Surrogate-model predictions

[ML-r2SCAN+rVV10] BaMoO3 (111) (Pm-3m)/YOF (0001) (R-3m) stack (remark: this method failed a lab check: work of separation): work per unit area to separate the interface into two free surfaces = 0.88 J m⁻²
[ML-r2SCAN+rVV10] LaZn5 (0001) (P6/mmm)/ThIr5 (0001) (P6/mmm) stack: work per unit area to separate the interface into two free surfaces = 5.1 J m⁻²
[ML-r2SCAN+rVV10] Sm (0001) (P63/mmc)/NbAu2 (11-20) (P6/mmm) stack: work per unit area to separate the interface into two free surfaces = 3.38 J m⁻²
[ML-r2SCAN+rVV10] Ibam V6Si5(011) on R-3m NaInS2(10-14) (remark: this method failed a lab check: work of separation): work per unit area to separate the interface into two free surfaces = 1.27 J m⁻²